Rough figures, taken from calculations and perturbed at random

ferroelectric orthorhombic HfO2, vacancy-hydrogen pair (v_O–H_i) | approximate HSE06 (remark: the atom fills the vacancy) | E(-/+) - E_VBM 5.46 eV
ordered Hf0.5Zr0.5O2 (Pc), gallium-titanium pair (Ga_Hf–Ti_Hf), long-range-ordered alloy | approximate HSE06 (remark: the host may rearrange around Ga_Hf–Ti_Hf(+1); the host may rearrange around Ga_Hf–Ti_Hf(+2)) | E(+/2+) - E_VBM 0.31 eV